Estimated by a model fitted to DFT

gallium antimonide-I, (Zr_Ga + N_Sb) complex by ML-estimated HSE06 (remark: shallow levels aren't counted) → transition level ε(0/−1) measured from the VBM 0.64 eV
β-silicon carbide, (Ni_i + B_C) complex by ML-estimated HSE06 (remark: shallow levels aren't counted) → transition level ε(0/−1) measured from the VBM 1.75 eV
beta-silicon nitride (#176), (P_Si + Ge_Si) complex by estimated HSE06 (remark: shallow levels aren't counted) → transition level ε(−1/−3) measured from the VBM 4.99 eV
monoclinic zirconium dioxide (#14), (Fe_i + Y_Zr) complex by ML-predicted HSE06 (remark: shallow levels aren't counted) → transition level ε(+2/+1) measured from the VBM 1.88 eV
zinc-blende boron arsenide, (In_B + C_B) complex by ML-predicted HSE06 (remark: shallow levels aren't counted) → transition level ε(0/−1) measured from the VBM 1.59 eV
cubic Y2O3 (Ia-3), F on O's site next to Sn on Y's site by ML-estimated HSE06 (remark: shallow levels aren't counted) → transition level ε(+2/0) measured from the VBM 3.53 eV
quartz-type germania, (Sn_Ge + Fe_Ge) complex by ML-HSE06 (remark: shallow levels aren't counted) → transition level ε(+1/0) measured from the VBM 1.16 eV
diamond cubic silicon (#227), (Co_i + Pt_Si) complex by estimated HSE06 (remark: shallow levels aren't counted) → transition level ε(0/−1) measured from the VBM 0.86 eV
diamond-cubic germanium, (Zn_Ge + Ga_Ge) complex by ML-HSE06 (remark: shallow levels aren't counted) → transition level ε(−2/−3) measured from the VBM 0.5 eV
alpha-SnO (P4/nmm), Ag on Sn's site next to Re on Sn's site by ML-predicted HSE06 (remark: shallow levels aren't counted) → transition level ε(+1/0) measured from the VBM 0.59 eV
fluorite calcium fluoride, (Ta_Ca + Ag_Ca) complex by surrogate HSE06 (remark: shallow levels aren't counted) → transition level ε(+2/+1) measured from the VBM 4.61 eV
w-aluminum nitride, (Ni_i + N_i) complex by estimated HSE06 (remark: shallow levels aren't counted) → transition level ε(+2/+1) measured from the VBM 1.01 eV
cubic indium(III) oxide, (Cu_i + P_O) complex by ML-HSE06 (remark: shallow levels aren't counted) → transition level ε(+4/+2) measured from the VBM 1.24 eV
zirconium orthosilicate (#141), (Co_i + Sb_Si) complex by surrogate HSE06 (remark: shallow levels aren't counted) → transition level ε(+3/+2) measured from the VBM 2.27 eV
cubic scandia, (Ca_Sc + Ag_Sc) complex by ML-predicted HSE06 (remark: shallow levels aren't counted) → transition level ε(−1/−2) measured from the VBM 1.8 eV
2H-tungsten diselenide, (N_Se + As_Se) complex by ML-estimated HSE06 (remark: shallow levels aren't counted) → transition level ε(−1/−2) measured from the VBM 0.65 eV